Learned estimates of DFT results for possibly hypothetical materials.

Calculations on Ta3N5 (001) (Cmcm) covered by Hf3AlN (001) (Cmcm), coincidence cell 3 with ML-r²SCAN+rVV10 yield a potential step due to the interface dipole of 0.7 eV. Calculations on Ag2NiGa6 (C2/m) with ML-r²SCAN yield a bandwidth of hyperbolic dispersion of 0.00 eV. Calculations on Nd2ScInO6 (P31m) with ML-r²SCAN+rVV10 shifted to the HSE06 gap yield an Abbe value of 38. With ML-r²SCAN, we obtain for YPt7P2 (I4/mmm) an imaginary part of the dielectric constant due to interband transitions at 0.5 eV of 30.